Crystal	Symmetry	Case	Functional	Remark	Result
BaMn3S4	Pma2, orthorhombic	S-on-Mn antisite (SMn)	ML-HSE	further charges may be stable	(-/0) thermodynamic transition level above the valence band edge 1.35 eV
Na(110)/BeAl2O4(101)	-	-	ML-r2SCAN+rVV10 with HSE06 band edges	-	n-type barrier height 3.49 eV
Tb15YO16Te8	Cm, monoclinic	(40-3) surface plane	ML-r²SCAN	-	specific surface energy 0.76 J m⁻²
CdGaSbSe	R3m, rhombohedral	-	ML-r2SCAN+rVV10	without LO-TO splitting	top zone-centre optical mode 227 cm-1
Bi(SH)S	R-3m, rhombohedral	-	ML-r2SCAN+rVV10	-	shear modulus 12.6 GPa
InP/Ga0.875Al0.125Sb heterojunction, strained to InP (001)	-	-	ML-HSE06+SOC	this method failed a lab check	CBO (second layer − the first layer) 0.56 eV
SrMg(O2)2	C2/m	-	ML-r²SCAN	-	static k value 9.8
a-HfO2 with a crystalline Ta3ZrN4 metal gate	-	-	ML-r²SCAN	a learned potential made the glass	work of adhesion Wad for rigid separation 1.16 J m⁻²
W6Ga2Pt	C2/m, monoclinic	(10-2) surface plane	ML-r²SCAN	-	specific surface energy 2.50 J m⁻²
film of tetragonal TiAl(110) on orthorhombic PdP2O6(010)	-	-	ML-r2SCAN+rVV10 with HSE06 band edges	this method failed a lab check	n-type barrier height 2.04 eV
CdAl4As4Se	R3m, rhombohedral	Se vacancy (VSe)	ML-r2SCAN with HSE06 band edges	further charges may be stable	(-/0) thermodynamic transition level above the valence band edge 1.74 eV
Ca3Au2P3	C2/m, monoclinic	-	ML-r²SCAN	-	estimated band gap 0.00 eV
BaMgAu2Al	I-4m2, tetragonal	(101) surface plane	ML-BEEF-vdW, on RPBE's structures	-	N adsorption energy (BEEF-vdW) -0.58 eV
bismuth tantalate	P2/c, monoclinic	(010) surface plane, from the bulk band edges	ML-HSE	-	E_vac − E_VBM 6.20 eV
InAs/In0.625Ga0.375As0.75P0.25 on InP(001)	-	-	ML-HSE06+SOC	this method failed a lab check	VBO (first layer − the second layer) 0.22 eV
Mn3Ta2Se8	Pbam	neutral Mn vacancy, Mn-rich	ML-r2SCAN+rVV10	-	defect formation energy 1.96 eV
amorphous SiO2/HfO2 with an oxide layer of 50% Ac and 50% Nb, at 10.9×10¹⁴ cations/cm²	-	-	ML-r²SCAN	a learned potential made the glass; this method failed a lab check; the HfO2 is largely crystalline	threshold-voltage change (ΔVTH) -0.388 V
rhombohedral MoS2(0001)/aragonite-type LaBO3(011)	-	-	ML-r2SCAN+rVV10 with HSE06 band edges	-	VBO (film − the substrate) 0.32 eV
amorphous Si81Y19 oxide	-	-	ML-r²SCAN	a learned potential made the glass	estimated band gap (tail states included) 4.83 eV
crystalline Al3Tl on amorphous Al2O3 with 2 O/nm² between them	-	-	ML-r²SCAN	a learned potential made the glass	work of adhesion Wad for rigid separation 1.83 J m⁻²
a-AlSiGeOx (Al:Si:Ge = 74:19:7)	-	-	ML-r2SCAN+rVV10	a learned potential made the glass	Young's modulus (Y) 133 GPa
YH2Br	R-3m, rhombohedral	-	ML-r2SCAN+rVV10	-	effective mass of a hole (m*h) 0.288 m₀
C13H21ClO4	P-1, triclinic	-	ML-r2SCAN and HSE06	-	static k value 3.62
Sr6As2NS	P21/c	-	ML-r2SCAN+rVV10	-	estimated band gap 0.00 eV